Approximate values: calculated results with some random noise added.

We consider a defect pair of C incorporated on the O sublattice and S incorporated on the O sublattice (C_O–S_O) in m-hafnium oxide (remark: a level of C_O–S_O may be missing), for which the approximate HSE06 transition level above valence band (+1/0) is about 2.9 eV.
For the transition level above valence band (-1/-2) of a defect pair of a missing Ca atom and a F self-interstitial (v_Ca–F_i) in calcium fluoride (#225), approximate r2SCAN yields about 0.9 eV.
The approximate r2SCAN value of the transition level above valence band (0/-1) for Fe on Ga's site next to Mg on Ga's site in beta-Ga2O3 (C2/m) is about 1.25 eV.
For a defect pair of W incorporated on the Hf sublattice and H at an interstitial site (W_Hf–H_i) in ordered Hf0.5Zr0.5O2 (#7, modeled as an ordered alloy) (remark: some electrons of W_Hf–H_i(-3) may be the host's own), the transition level above valence band (-2/-3) at the approximate PBE0 level of theory is 5.45 eV.
Modelling a defect pair of Al incorporated on the Hf sublattice and W incorporated on the Hf sublattice (Al_Hf–W_Hf) in ordered Hf0.5Zr0.5O2 (#7, modeled as an ordered alloy) with approximate HSE06, one finds that the transition level above valence band (+2/+1) is about 0.32 eV.
In the approximate r2SCAN description of Ta on Hf's site next to Zr on Hf's site in HfO2 (Pca21) (remark: some electrons of Ta_Hf–Zr_Hf(-4) may be the host's own), the transition level above valence band (-3/-4) is about 4.4 eV.
